Estimates for ideal, clean interfaces

Task: estimate the estimated r2SCAN+rVV10 result for Pt₂Si₃ (0001) (P6₃/mmc) on Ta₂Si (211) (I4/mcm).
Answer: work of separation 3.34 J/m²

Q: What does estimated r2SCAN+rVV10 give for Fm-3m CoO(100) on Ima2 Ba2In2O5(100)?
A: The work of separation is 1.17 J/m².

Q: What does estimated r2SCAN+rVV10 give for PdCu₃ (100) (Pm3̄m) on Au (100) (Fm3̄m)?
A: The work of separation is 3.2 J/m².

Task: estimate the estimated r2SCAN+rVV10 result for P-31c Ti3O(10-10) on Fd-3m ZrMo2(111).
Answer: work of separation 4.49 J/m²